Surrogate-model predictions (not first-principles results).

crystal  functional  remark  estimated optical band gap Eg from the Tauc plot [eV]
amorphous Hf84Y16 oxynitride with 24% N  ML-r2SCAN with HSE06's shift  a learned potential made the glass; this method failed a lab check  3.8
amorphous In15Sb53Te6Se26 (at.%)  ML-r2SCAN with HSE06's shift  a learned potential made the glass; this method failed a lab check  0.3